These calculated values have been blurred a little, so none is exact

[approximate HSE06] m-ZrO2, N on O's site next to Sr on Zr's site: charge-conserving binding energy for N_O(+1) + Sr_Zr(-2) → N_O–Sr_Zr(-1) = 0.89 eV
[approximate HSE06] zinc-blende GaAs, N on the As sublattice immediately neighbouring a single Ga atom replacing As: ε(+1/0) − E_V = 0.05 eV
[approximate r2SCAN] Al2O3 (R-3c), Ca(i) carrying total charge +2, corundum: migration barrier (in all three dimensions) = 3.7 eV
[approximate HSE06] monoclinic HfO2 (P21/c), Si on Hf's site next to interstitial Cu (remark: some electrons of Si_Hf(-2) may be the host's own): binding energy (positive if they attract) (Si_Hf(-2) + Cu_i(+1) → Si_Hf–Cu_i(-1)) = 2.46 eV